germanium (100) covered by MgY | ML-r2SCAN with HSE06 band edges (remark: this method failed a lab check) | n-SBH: 0.28 eV
HfOs on AlGaN2(10-10) | ML-r2SCAN with HSE06 band edges (remark: this method failed a lab check) | n-SBH: 1.43 eV
gallium arsenide (110) covered by TaIr3 | ML-r2SCAN with HSE06 band edges (remark: this method failed a lab check) | n-SBH: 0.50 eV
ErSb on SiGe(001) | ML-r2SCAN with HSE06 band edges (remark: this method failed a lab check; 4f levels left out) | n-SBH: 0.46 eV
InGaP2 (001) covered by La2Sn5 | ML-r2SCAN with HSE06 band edges (remark: this method failed a lab check) | n-SBH: 0.66 eV
3C-SiC (100) covered by Sc3CoC4 | ML-r2SCAN with HSE06 band edges (remark: this method failed a lab check) | n-SBH: 0.27 eV
SiGe (110) covered by Pd3Pb | ML-r2SCAN with HSE06 band edges (remark: this method failed a lab check) | n-SBH: 0.75 eV
O-terminated diamond (100) covered by strontium monosilicide | ML-r2SCAN with HSE06 band edges (remark: this method failed a lab check) | n-SBH: 3.22 eV
Nb2Se3 on AlGaN2(10-10) | ML-r2SCAN with HSE06 band edges (remark: this method failed a lab check) | n-SBH: 2.02 eV
Ga2AsP (110) covered by Sc3CoC4 | ML-r2SCAN with HSE06 band edges (remark: this method failed a lab check) | n-SBH: 0.88 eV
aluminum nitride (10-10) covered by scandium arsenide | ML-r2SCAN with HSE06 band edges (remark: this method failed a lab check) | n-SBH: 2.54 eV
zinc sulfide (001) covered by ditantalum boride | ML-r2SCAN with HSE06 band edges (remark: this method failed a lab check) | n-SBH: 1.06 eV
aluminum nitride (0001) covered by Pt3Si | ML-r2SCAN with HSE06 band edges (remark: this method failed a lab check) | n-SBH: 3.20 eV
silicon (110) covered by Nb2Se | ML-r2SCAN with HSE06 band edges (remark: this method failed a lab check) | n-SBH: 0.41 eV
AlGaN2 (000-1) covered by NbRh3 | ML-r2SCAN with HSE06 band edges (remark: this method failed a lab check) | n-SBH: 1.84 eV
Ti2Ga on GaAs(110) | ML-r2SCAN with HSE06 band edges (remark: this method failed a lab check) | n-SBH: 0.43 eV